Estimates, from a fitted model

Columns: ML-estimated formation enthalpy per atom [eV/atom]; ML-estimated Debye θ [K]; ML-estimated highest phonon frequency [cm⁻¹]; ML-estimated bulk modulus [GPa]
Ti₃SnO₈: -2.92 690 820 210
DyMg5: -0.05 320 280 42
B2Ca2O10Si2Zn: -3.03 620 1200 130
ZrGe: -0.92 420 260 130
SrGeF6: -3.33 290 640 30
Mo2Sc: -0.06 350 330 170
TbVH4: -0.48 420 1600 90
I4₁/amd Mn₂.₉Fe₀.₁O₄: -2.03 480 650 160
Au₂Se₃: 0.00 150 230 32
Pm-3m TaF: -1.34 260 290 130
Nd₂EuNbFe₂O₁₀: -2.98 420 770 160
LiSO₄: -1.74 380 1200 26
In₃C₂N₅: 0.04 310 2000 90
Fe₄CO₄: -1.31 450 930 140
Yb₂O: -2.10 240 250 62
Co2MnIn: -0.10 310 250 140